ML estimates (not calculations).

With ML-DFT (r2SCAN), we obtain for BaNiSnF6 (P3) an electronic polarizability of 12.2 Å³ per formula unit. Calculations on zincospiroffite (Zn<sub>2</sub>Te<sub>3</sub>O<sub>8</sub>) with ML-r²SCAN and r²SCAN+rVV10 yield an electronic polarizability of 22.7 Å³ per formula unit. With ML-hybrid DFT (HSE06), we obtain for monoclinic Ba<sub>10</sub>MgZnSe<sub>6</sub>S<sub>6</sub> (C2/m) an electronic polarizability of 85 Å³ per formula unit. With ML-DFT (r2SCAN), we obtain for rhombohedral Te<sub>3</sub>SeF<sub>8</sub> (R32) an electronic polarizability of 23.6 Å³ per formula unit. With ML-hybrid DFT (HSE06), we obtain for La2MgNiO6 (R-3) an electronic polarizability of 16.0 Å³ per formula unit. Calculations on ZnBi2ZrO6 (R3) with ML-hybrid DFT (HSE06) yield an electronic polarizability of 19.4 Å³ per formula unit. With ML-hybrid DFT (HSE06), we obtain for NiFe4W3O16 (C2) an electronic polarizability of 38.7 Å³ per formula unit. With ML-hybrid DFT (HSE06), we obtain for rhombohedral Rb<sub>2</sub>Ca<sub>9</sub>InTe<sub>5</sub>O<sub>6</sub> (R3m) an electronic polarizability of 63.0 Å³ per formula unit. Calculations on CsCa2Nb3O10 (P4/mmm) with ML-hybrid DFT (HSE06) yield an electronic polarizability of 28.0 Å³ per formula unit. With ML-hybrid DFT (HSE06), we obtain for triclinic MnW<sub>2</sub>(RuO<sub>4</sub>)<sub>3</sub> (P-1) an electronic polarizability of 36.3 Å³ per formula unit. Calculations on orthorhombic Cs<sub>2</sub>MnB<sub>10</sub>WO<sub>19</sub> (Pnma) with ML-hybrid DFT (HSE06) yield an electronic polarizability of 32.6 Å³ per formula unit. With ML-DFT (r2SCAN), we obtain for orthorhombic CuCd<sub>2</sub>GaS<sub>4</sub> (Pmn2<sub>1</sub>) an electronic polarizability of 26.8 Å³ per formula unit.